Learned estimates of DFT results for possibly hypothetical materials (not simulated directly).

Ti-terminated Ti₃SiC₂ (0001) covered by Co (0001) | ML-r²SCAN+rVV10 (remark: this method failed a lab check) | reversible work per unit area to separate the interface into two free surfaces: 4.9 J m-2
Ba₂GaGeP(110) in P2₁/m, from the bulk band edges | ML-HSE06 | E_vac − E_VBM: 2.8 eV
glassy Mg₀.₇Si₀.₃O₁.₃ | ML-HSE06 (remark: a learned potential made the glass) | predicted band gap (tail states included): 5.0 eV
TlThTe2Br in P21/m | ML-r²SCAN+rVV10 | heat of formation: -1.2 eV/atom
NaZnSb in P4/nmm, (001) surface | ML-r2SCAN | work function: 2.5 eV
In₄Mn₆Pt₉Te₁₈ in P4̄3m | ML-r²SCAN+rVV10 | plasma frequency: 1.1 eV
H₆O₁₀STi₂(201) in C2/c | ML-r2SCAN | surface energy per unit area: 0.5 J m-2
Li2Ge in Cmcm, neutral Li vacancy, Li-rich | ML-r2SCAN | ΔEf: 1.0 eV
Mg₂NO₇P in Cm, single Mg ↔ N site swap, charge: 0 | ML-r2SCAN | site-exchange energy for two neighboring atoms: 4.0 eV
monolayer SnS2 on Zr(0001) | ML-r²SCAN+rVV10 | unrelaxed separation energy per unit area: 8.7 J m-2
Au₂Zr in I4/mmm | ML-r2SCAN | predicted band gap: 0.0 eV
Al₃Pt in Pm3̄n | ML-r2SCAN | average linear thermal expansion coefficient at room temperature: 10 ppm/K
amorphous Si–Ti–O (29.7 at.% Si, 3.7 at.% Ti and 66.7 at.% O) | an ML model of a learned potential | mass density: 2.2 g/cm^3
Au₆Ba₃Dy₂O₁₁Ti in R3c | ML-r2SCAN (remark: without LO-TO splitting) | maximum zone-center phonon frequency (no LO-TO splitting): 712 cm^-1
Ba₅P₆Pd₄Pt₆Si₄ in P1 | ML-r²SCAN+rVV10 | predicted band gap: 0.0 eV
glassy Al₀.₅₄Y₀.₃₂Ge₀.₁₄O₁.₅₇ | ML-r²SCAN+rVV10 (remark: a learned potential made the glass) | energy of formation ΔEf: -3.2 eV/atom
Ta5Nb6W in Immm | ML-r²SCAN+D4 | G: 48 GPa
BCuS₄Zn₂ in Pmn2₁ | ML-PBEsol | G: 45 GPa
β-Ga₁.₂₅Al₀.₇₅O₃/β-Ga₁.₇₅In₀.₂₅O₃ interface, (2̄01) orientation, at the in-plane lattice constant of β-Al₀.₅In₀.₂₅Ga₁.₂₅O₃ | an ML model of a dielectric-dependent hybrid + SOC (remark: this method failed a lab check) | valence-band edge of β-Al₀.₇₅Ga₁.₂₅O₃ above that of β-In₀.₂₅Ga₁.₇₅O₃: -0.2 eV
rhombohedral AgScO₂ (112̄0)/tetragonal AlInAs₂ (001) [zincblende (100)] interface | ML-r²SCAN+rVV10 with HSE06 band edges | valence-band edge of AgScO₂ above that of AlInAs₂: -1.7 eV
amorphous Si66Ta34 oxynitride with 36% N | ML-HSE06 (remark: a learned potential made the glass) | predicted band gap (tail states included): 3.3 eV
SSeZn₂ in I4̄2d, N_{S} center | ML-HSE06 (remark: further charges may be stable) | acceptor ionization energy (-/0): 0.2 eV
Ca₀.₅Ba₀.₅ZrO₃/La₀.₅Bi₀.₅In₀.₅Y₀.₅O₃ interface, (001) orientation, at the in-plane lattice constant of BaHf₀.₇₅Sn₀.₂₅O₃ | an ML model of a dielectric-dependent hybrid + SOC (remark: this method failed a lab check) | valence-band edge of Ba₀.₅Ca₀.₅ZrO₃ above that of La₀.₅Bi₀.₅In₀.₅Y₀.₅O₃: -1.1 eV
YAgOSe in Pcca | ML-r2SCAN | conduction-band effective mass: 0.4 m0
Al₃B(0001) in P3̄m1 | ML-r2SCAN | surface energy per unit area: 0.8 J m-2
CHf₂N₄ in P3̄m1, Ta_{N} center | ML-HSE06 (remark: further charges may be stable) | acceptor ionization energy (-/0): 2.7 eV
Ir₂Nb₃Rh(001) in P4/mmm | ML-r2SCAN | work function: 4.4 eV
Al₂SiO₅ (001) covered by W (110) | ML-r²SCAN+rVV10 (remark: this method failed a lab check) | reversible work per unit area to separate the interface into two free surfaces: 1.3 J m-2
TlCaP3O9 in P-6c2 | ML-r2SCAN | static relative permittivity: 8
Ag₃₇Pb₂ in P3̄ | ML-r2SCAN | plasma frequency: 5.5 eV
glassy Si₀.₄Na₀.₃₃Ge₀.₁₅Al₀.₁₂O₁.₄₄₅ | ML-r²SCAN+rVV10 (remark: a learned potential made the glass) | elastic modulus: 56 GPa
BaTl2NiO5 in Immm, (015) surface | ML-r²SCAN+U | E_vac − E_VBM: 5.2 eV